Estimated by a model fitted to DFT

Task: estimate the ML-estimated HSE06 result for the C_O-P_Hf pair in monoclinic HfO2 in P21/c (remark: shallow levels aren't counted).
Answer: location of ε(-1/-3) above the valence band edge 4.94 eV

Q: What does surrogate HSE06 give for N on C's site next to Re on C's site in 3C-SiC in F-43m (remark: shallow levels aren't counted)?
A: The E(+2/+1) − E_VBM is 1.75 eV.

Q: What does ML-predicted HSE06 give for Ba on Ga's site next to Sn on Ga's site in monoclinic Ga2O3 (remark: shallow levels aren't counted)?
A: The position of the +1/0 level above the VBM is 0.96 eV.